Estimated by a model fitted to DFT

α-Al2O3, niobium in place of one aluminum atom paired with a Zn_Al substitution / ML-HSE06 / binding energy for Nb_Al(+1) + Zn_Al(-1) → Nb_Al–Zn_Al(0) 0.64 eV
diamond cubic Si (Fd-3m), nearest-neighbor pair of an Ag atom occupying a Si site and Ag in place of one Si atom / estimated HSE06 / binding energy (positive if they attract) (Fermi level at mid-gap) 1.71 eV
In0.5Ga0.5As, with In and Ga in alternate (001) planes (the real alloy is mostly random), one Ca atom in place of a host Ga atom immediately neighbouring one Be atom in place of a host Ga atom / surrogate HSE06 / E_B (neutral) 0.14 eV
BN (F-43m), hydrogen interstitial next to a sodium interstitial / ML-HSE06 / binding energy when E_F lies at mid-gap -0.14 eV
rutile GeO2, nearest-neighbor pair of a K_i interstitial and interstitial C / ML-estimated HSE06 / neutral binding energy 0.78 eV
2H-MoS2, Ge_Mo-H_i pair / ML-predicted HSE06 / binding energy of the pair in charge state -1 1.57 eV
monoclinic ZrO2, Ba_Zr-Ni_Zr pair / estimated HSE06 / fixed-charge binding energy for Ba_Zr(+1) + Ni_Zr(0) → Ba_Zr–Ni_Zr(+1) 1.48 eV
rutile (TiO2), Al-on-Ti substitution and one Na atom in place of a host Ti atom on neighbouring sites / estimated HSE06 / pair binding energy (Al_Ti(-1) + Na_Ti(-1) → Al_Ti–Na_Ti(-2)) 0.36 eV
β-Si3N4 (P63/m), C substituting for N with the K interstitial as its nearest neighbour / surrogate HSE06 / binding energy (positive if they attract) (C_N(+1) + K_i(+1) → C_N–K_i(+2)) -0.51 eV
ZnTe (F-43m), potassium at a zinc site next to nitrogen replacing a tellurium atom / ML-predicted HSE06 / binding energy (positive if they attract) (between neutral defects) 1.22 eV
hexagonal La2O3 (P-3m1), nearest-neighbour configuration of interstitial O and Li occupying one La site / ML-estimated HSE06 / binding energy when E_F lies at mid-gap 0.01 eV
β-Ga2O3 (C2/m), one Al atom in place of a host Ga atom next to Sr at a site normally held by Ga / surrogate HSE06 / binding energy at E_F = the host's own trapped hole's level 0.17 eV
crystalline InGaZnO4, with Ga and Zn ordered in rows, vacancy of In next to interstitial Mn / ML-predicted HSE06 / complex binding energy, v_In(-3) + Mn_i(+2) → v_In–Mn_i(-1) 4.54 eV
3C-SiC (F-43m), nearest-neighbour pair of the Cl-on-C substitution and Al on the Si sublattice / ML-estimated HSE06 / binding energy (positive if they attract) (between neutral defects) 3.36 eV
alpha-quartz SiO2 (P3221), K replacing a Si atom paired with a Sn atom occupying a Si site / ML-estimated HSE06 / binding energy (positive if they attract) (K_Si(+1) + Sn_Si(0) → K_Si–Sn_Si(+1)) 0.75 eV
monoclinic hafnium(IV) oxide (P2₁/c), substitutional aluminum on the hafnium site next to interstitial vanadium / ML-estimated HSE06 / binding energy (energy released on pairing) for (Al_{Hf}–vanadiumᵢ)²⁺ from Al_{Hf}⁻ + vanadiumᵢ³⁺ 1.89 eV